Neural-network predictions for real and hypothetical materials:

When S and Ag on each other's sites in Ag$_2$CrS$_2$F (space group P-3m1) (charge: 0) is calculated with ML-DFT-r2SCAN, the defect formation energy E$_{form}$ of a closely spaced antisite pair is 3.15 eV.
When HfTa$_2$Te$_2$ (space group I4mm) is calculated with ML-r²SCAN+rVV10, the estimated E$_g$ is 0.00 eV.
When Ag$_2$CaPdF$_6$ (space group Ibam) is calculated with ML-DFT-r2SCAN, the average electron effective mass is 6.2 m_0.
We ran ML-r²SCAN with HSE06 band edges on PdCu on Si(111), with segregated Mo (remark: this method failed a lab check) and found that its n-type barrier height is 0.59 eV.
When the point defect $\mathrm{Al_{Mg}}$ in ordered MgTe$_{0.5}$Se$_{0.5}$ (space group R3m) is calculated with an ML model of the study of a defect (r²SCAN+rVV10, against HSE06's band edges, with one trapped carrier's self-interaction removed) (remark: further charges may be stable), the defect formation energy (DFE) with E$_F$ at the center of the band gap, under defect-favoring growth conditions is -0.14 eV.
We ran ML-HSE06+D3 on InFe2Te3 (space group C2/m) and found that its estimated E$_g$ is 0.98 eV.
We ran ML-DFT-r2SCAN on a (0001)-oriented surface of Y$_3$Hg$_2$Ga$_4$Ag$_2$ (space group P-3m1) and found that its workfunction is 4.00 eV.
When Sc$_3$AuGa$_2$ (space group P4/mmm) is calculated with ML-DFT-r2SCAN, the shear modulus μ is 38.3 GPa.
When amorphous Y$_{20.3}$Sr$_{16}$La$_{6.9}$O$_{56.8}$ is calculated with ML-DFT-r2SCAN (remark: a learned potential made the glass), the energy of formation is -3.18 eV per atom.
When Ba$_2$Pd(OH)$_6$ (space group P2$_1$/c) is calculated with ML-r²SCANh, the ε$_{inf}$ is 3.17.
When ScPt$_2$Al$_2$ (space group I4/mmm) is calculated with ML-DFT-r2SCAN (remark: without LO-TO splitting), the top zone-centre optical mode is 370 cm^-1.
When a (2 1 0)-oriented surface of Pt$_4$LaSi$_3$ (space group Pmn2$_1$) is calculated with ML-DFT-r2SCAN, the E$_{surf}$ is 1.18 J m⁻².